ML estimates:

Task: estimate the ML-r2SCAN result for ZrSi on InP(110).
Answer: interface energy 0.43 J m-2

Task: estimate the ML-r2SCAN result for GdSi on InAlAs2(110).
Answer: interface energy -0.25 J m-2

Q: What does ML-r2SCAN give for Nb$_3$In on a 4H-SiC(0001) substrate?
A: The interface energy is 1.29 J m-2.

Q: What does ML-r2SCAN give for CuAl on InP(001)?
A: The interface energy is 0.87 J m-2.

Q: What does ML-r2SCAN give for PtGe$_2$ on an InP(110) substrate?
A: The interface energy is 0.66 J m-2.

Q: What does ML-r2SCAN give for Ta5Si3 on c-BN(001)?
A: The interface energy is 4.28 J m-2.

Task: estimate the ML-r2SCAN result for Cd on ZnO(0001).
Answer: interface energy 0.69 J m-2

Task: estimate the ML-r2SCAN result for Ni3Ge on InAlAs2(001).
Answer: interface energy 1.07 J m-2

Task: estimate the ML-r2SCAN result for TiSe on a CdS(10$\bar{1}$0) substrate.
Answer: interface energy -0.09 J m-2

Q: What does ML-r2SCAN give for Y$_5$Sn$_3$ on an InGaP$_2$(110) substrate?
A: The interface energy is -1.07 J m-2.

Q: What does ML-r2SCAN give for LaZn on a GaAs(110) substrate?
A: The interface energy is -1.73 J m-2.

Task: estimate the ML-r2SCAN result for Ag on c-BN(001).
Answer: interface energy 5.07 J m-2

Task: estimate the ML-r2SCAN result for HfSi$_2$ on a F-terminated diamond(110) substrate.
Answer: interface energy -3.49 J m-2

Q: What does ML-r2SCAN give for ScRu on an AlGaN$_2$(10$\bar{1}$0) substrate?
A: The interface energy is 0.20 J m-2.

Q: What does ML-r2SCAN give for CuZn on a Si(111) substrate, with Mo segregated at the interface?
A: The interface energy is 0.83 J m-2.

Task: estimate the ML-r2SCAN result for AgZn on a Ge(001) substrate.
Answer: interface energy 0.81 J m-2